Estimated by a model fitted to DFT

ML-predicted HSE06 run on tetragonal SrTiO3, La_Ti-Mn_i pair finished: association energy for La_Ti(-1) + Mn_i(+4) → La_Ti–Mn_i(+3) = 0.32 eV
ML-estimated HSE06 run on bixbyite Y2O3, fluorine replacing an oxygen atom beside boron replacing an yttrium atom (remark: shallow levels aren't counted) finished: +2/+1 thermodynamic level (from VBM) = 0.71 eV
ML-HSE06 run on Si, native Si interstitial neighboring a vanadium interstitial defect finished: binding energy (neutral pair from neutral constituents, positive if bound) = 2.46 eV
surrogate HSE06 run on ZnO [P63mc], diffusing Mo interstitials in charge state +4, wurtzite finished: hopping barrier for long-range diffusion = 1.41 eV